Machine-learning estimates, not calculations

Task: estimate the surrogate HSE result for the S_Si–Ni_i complex in Si.
Answer: binding energy (positive if they attract) (between neutral defects) 0.43 eV

Task: estimate the ML-predicted HSE result for I on O's site next to interstitial Na in α-Al2O3 (R-3c).
Answer: binding energy (positive if they attract) (I_O(+2) + Na_i(+1) → I_O–Na_i(+3)) -0.39 eV

Q: What does ML-estimated HSE give for the V_N–Cl_i complex in aluminum nitride AlN?
A: The binding energy (positive if they attract) (Fermi level at the conduction band's bottom) is 1.26 eV.

Q: What does ML-predicted HSE give for the N_Si–Sc_Si complex in 4H-SiC?
A: The binding energy (positive if they attract) (Fermi level at the valence band's top) is 0.88 eV.

Task: estimate the ML-estimated HSE result for the In_Ga–Zr_Ga complex in gallium nitride GaN.
Answer: binding energy (positive if they attract) (In_Ga(0) + Zr_Ga(+1) → In_Ga–Zr_Ga(+1)) 0.02 eV

Q: What does estimated HSE give for the V_O–Li_i complex in α-quartz SiO2?
A: The binding energy (positive if they attract) (between neutral defects) is 1.42 eV.

Task: estimate the surrogate HSE result for the Hf_Zr–N_O complex in hafnium zirconium oxide HfZrO4 (Pc, monoclinic) (an ordered alloy).
Answer: binding energy (positive if they attract) (Hf_Zr(-2) + N_O(-1) → Hf_Zr–N_O(-3)) -0.14 eV

Task: estimate the estimated HSE result for Mo on Hf's site next to Ta on Hf's site in monoclinic HfO2 (P21/c).
Answer: binding energy (positive if they attract) (Mo_Hf(0) + Ta_Hf(+1) → Mo_Hf–Ta_Hf(+1)) 0.04 eV

Task: estimate the ML-estimated HSE result for the Cl_O–V_O complex in rutile SnO2.
Answer: binding energy (positive if they attract) (Cl_O(+1) + v_O(0) → Cl_O–v_O(+1)) 0.42 eV

Q: What does ML-HSE give for K on W's site next to interstitial F in 2H-WSe2 (P63/mmc)?
A: The binding energy (positive if they attract) (K_W(-1) + F_i(-1) → K_W–F_i(-2)) is 0.7 eV.

Q: What does ML-estimated HSE give for the Sb_Si–Co_i complex in zinc-blende SiGe (an ordered alloy)?
A: The binding energy (positive if they attract) (Sb_Si(+1) + Co_i(0) + e⁻ → Sb_Si–Co_i(0)) is 0.19 eV.

Task: estimate the ML-predicted HSE result for the Ag_Ga–N_i complex in gallium phosphide GaP.
Answer: binding energy (positive if they attract) (between neutral defects) 1.03 eV

Task: estimate the ML-predicted HSE result for the Na_In–Zn_In complex in bixbyite In2O3.
Answer: binding energy (positive if they attract) (Na_In(0) + Zn_In(0) → Na_In–Zn_In(0)) 1.36 eV

Task: estimate the estimated HSE result for interstitial H next to interstitial N in wurtzite ZnO (P63mc).
Answer: binding energy (positive if they attract) (between neutral defects) 2.52 eV

Q: What does ML-estimated HSE give for the In_W–C_i complex in tungstenite (WS2) (P63/mmc, hexagonal)?
A: The binding energy (positive if they attract) (In_W(-2) + C_i(+1) → In_W–C_i(-1)) is 1.5 eV.

Q: What does surrogate HSE give for the Sr_Mg–Mg_i complex in magnesium oxide MgO?
A: The binding energy (positive if they attract) (Sr_Mg(0) + Mg_i(+1) → Sr_Mg–Mg_i(+1)) is 0.18 eV.

Task: estimate the ML-predicted HSE result for the Ag_Y–W_Y complex in cubic Y2O3.
Answer: binding energy (positive if they attract) (between neutral defects) 5.8 eV

Q: What does ML-estimated HSE give for Li on Ga's site next to interstitial O in β-Ga2O3 (C2/m)?
A: The binding energy (positive if they attract) (Li_Ga(-2) + O_i(-2) → Li_Ga–O_i(-4)) is -1.02 eV.

Task: estimate the estimated HSE result for In on Zr's site next to Sc on Zr's site in monoclinic ZrO2 (P21/c).
Answer: binding energy (positive if they attract) (Fermi level at the host's own trapped hole's level) 0.61 eV

Task: estimate the estimated HSE result for the As_O–Na_Sr complex in tetragonal SrTiO3.
Answer: binding energy (positive if they attract) (Fermi level at the host's own trapped hole's level) 0.9 eV

Q: What does ML-estimated HSE give for the V_O–Cu_i complex in hexagonal La2O3 (P-3m1, trigonal)?
A: The binding energy (positive if they attract) (v_O(-2) + Cu_i(-1) → v_O–Cu_i(-3)) is 0.93 eV.

Q: What does ML-HSE give for La on O's site next to Re on La's site in rhombohedral LaAlO3 (R-3c)?
A: The binding energy (positive if they attract) (La_O(0) + Re_La(0) → La_O–Re_La(0)) is 2.51 eV.

Task: estimate the ML-HSE result for the Sb_Ge–C_i complex in Ge.
Answer: binding energy (positive if they attract) (Sb_Ge(+1) + C_i(-1) → Sb_Ge–C_i(0)) 0.48 eV

Q: What does ML-HSE give for the Al_Si–Ba_Si complex in Si2N2O (Cmc21, orthorhombic)?
A: The binding energy (positive if they attract) (Al_Si(-1) + Ba_Si(-2) → Al_Si–Ba_Si(-3)) is -1.26 eV.